Ta2O5-SiO2 glass (39.9 mol% Ta2O5, balance SiO2) was studied in ML-r²SCAN+rVV10 (remark: a learned potential made the glass), where its mass density equals 5.27 g/cm^3.
Within ML-r²SCAN, Cr3Co2Ge3 (space group Cmcm) is found to have a shear modulus μ of 65 GPa.
Sr2Ca3GeI6 (space group P21212) was studied in ML-HSE, where its estimated Eg equals 1.88 eV.
Within ML-r²SCAN, DyCuPb (space group R-3m) is found to have a ħω_p (r²SCAN) of 2.27 eV.